ML-r2SCAN predicts that Sr2Mg12Ga7 (P-3) has a ΔEf of -0.22 eV per atom.

an ML model of the study of a defect (r2SCAN, against HSE06's band edges, with one trapped carrier's self-interaction removed) predicts that a vacant Rh site in Al3RhO6 (R-3) (remark: further charges may be stable) has a defect formation energy E_f (EF at midgap, most favorable chemical potentials) of 1.74 eV.

ML-r2SCAN+rVV10 with HSE06 band edges predicts that Fm-3m NaF(100) on I-42d SiO2(001) has a valence band offset (film relative to the substrate) of 0.66 eV.

ML-r2SCAN+U predicts that CaMnTc2O6 (P42/nmc) (evaluated at temperature T = 300 K) has a lattice thermal conductivity κ_pure of isotopically pure material of 5.3 W/(m K).

ML-r2SCAN with HSE06 band edges gives a vacant S site in Sc2S3 (Fddd) (remark: further charges may be stable) a transition level ε(+/0) measured from the VBM of 1.96 eV.

ML-r2SCAN predicts that MgGa4Ru (P-3m1) (remark: without LO-TO splitting) has a top zone-centre optical mode of 289 cm⁻¹.

ML-r2SCAN+rVV10 predicts that a film of BaSiF6(11-20) on AlF3(01-12) (remark: this method failed a lab check) has a work per unit area to separate the interface into two free surfaces of 0.80 J m-2.

ML-r2SCAN with HSE06's shift gives amorphous Ta48Te28Ge17Zr7 oxide (remark: a learned potential made the glass; this method failed a lab check) a predicted Tauc optical gap of 4.28 eV.

ML-r2SCAN predicts that TaGe2 deposited on diamond(110) has an interfacial energy γ of 4.01 J m-2.

ML-r2SCAN gives the Ca10Si2SnAs12(11-20) surface (R3c) a surface energy per unit area of 0.72 J m-2.

ML-r2SCAN+rVV10 with HSE06 band edges predicts that Y2SiO5(10-1) contacted by TiSi2(111) [Fddd] (remark: this method failed a lab check) has an n-type Schottky barrier of 2.20 eV.

ML-r2SCAN predicts that HfCo2P2 (I4/mmm) has a K0 of 221 GPa.

ML-r2SCAN gives the HfCo4As2(211) surface (P42/mnm) a surface energy per unit area of 1.46 J m-2.

ML-r2SCAN+rVV10 predicts that the NiAl(110)–GaTe monolayer interface has an energy per unit area to separate the interface into unrelaxed slabs of 0.54 J m-2.

ML-r2SCAN+U gives AgCoPaO4 (P63/mmc) a predicted VBM–CBM gap of 2.09 eV.

ML-r2SCAN+rVV10 gives melt-quenched amorphous TiTaSiOx (Ti:Ta:Si = 60:30:10) (remark: a learned potential made the glass) a modulus of elasticity in tension of 101 GPa.